## junction between Si0.5625Ge0.34375Sn0.09375 and AlAs (substrate: Si0.375Ge0.625(001))
ML-HSE06 + spin-orbit coupling results
remark: this method failed a lab check
CBM of AlAs relative to Si0.5625Ge0.34375Sn0.09375: 0.06 eV

## GeS monolayer/Zn (0001)
ML-r2SCAN+rVV10 results
unrelaxed work of separation W_sep: 0.54 J m⁻²

## glassy aluminum zirconium barium oxynitride (Zr/(Al+Zr+Ba) = 0.14, Ba/(Al+Zr+Ba) = 0.11, N/(N+O) = 0.31)
ML-r2SCAN+rVV10 results
remark: a learned potential made the glass
Young's modulus: 136 GPa

## monolayer ZrSe3 on NiSi2(111)
ML-r2SCAN+rVV10 results
unrelaxed work of separation W_sep: 0.99 J m⁻²

## Au (111) on a MoO3 (100) substrate
ML-r2SCAN+rVV10 results
remark: this method failed a lab check
interface separation energy: 0.43 J m⁻²

## CrFe4Zn5 in P4/mmm
ML-r2SCAN results
heat of formation: 0.04 eV atom⁻¹

## La3Sn4O12(01-12) in No. 167
ML-r2SCAN results
work function: 3.98 eV

## K5IO6 in No. 12
ML-r2SCAN results
low-frequency dielectric constant: 8.0

## junction between AlAs0.625P0.1875Sb0.1875 and Si0.0625Ge0.90625Sn0.03125 (substrate: Si(001))
ML-HSE06 + spin-orbit coupling results
remark: this method failed a lab check
CBM of Si0.0625Ge0.90625Sn0.03125 relative to AlAs0.625P0.1875Sb0.1875: 0.32 eV

## CdZnMn2Te4 in No. 121, Te–Zn exchange defect, charge: 0
ML-r2SCAN+rVV10 results
formation energy of a pair of neighbouring anti-site defects: 3.91 eV

## Rh5SiGa2 in I4/mcm, neutral Ga vacancy, Ga-rich
ML-r2SCAN results
defect formation enthalpy ΔHf: 2.68 eV

## HgZnSe2 in I-42d, (102) surface
ML-r2SCAN+rVV10 results
specific surface energy: 0.42 J m⁻²

## La3PdN(121) in No. 62
ML-PBEsol results
work function: 2.58 eV

## Ca3Zr2Ga4 in No. 12
ML-r2SCAN results
heat of formation: -0.48 eV atom⁻¹

## Hg2Cd2TeS3 in No. 5, temperature: 300
ML-r2SCAN+rVV10 results
Tr(κL)/3 of the isotopically pure material at 300 K (BTE, r2SCAN functional): 0.53 W m-1 K-1

## bilayer of V2NiSe4
ML-r2SCAN+rVV10 results
remark: this method failed a lab check
separation energy per unit area: 0.375 J m⁻²